Estimates, from a fitted model

Columns: ML-estimated polycrystalline Young's modulus [GPa]; ML-estimated thermal conductivity [W/(m K)]
V7Co6 199 19.9
Ti₅SiB₂ 282 21.1
ErGa3C3 259 8.8
K₈GeO₆ 39.0 1.40
Gd₂BaAl₂O₇ 227 2.70
HfTiWC₃ 480 16.9
Ta₅Sn₆ 167 6.5
HfZrMoC3 430 15.1
Zn₀.₉₅Cd₀.₀₅S 85 9.4
Zr₀.₇₂Y₀.₂₈O₁.₉₂₆ 220 2.68
HoTa₂H₃ 174 22.8
Au₉Rh₄ (R3̄m) 136 70
ZrN₀.₀₀₉₆C₀.₉₅₀₄ 406 36.5
Ti₆Ag₁₆Si₇ 133 6.7
CrGe₂ 206 3.87
HfFe₄Si₂C 262 9.3